compound, symmetry, method, ρ [g/cc]
CrScO2(OH)2, Pm, ML-r²SCAN+rVV10, 3.88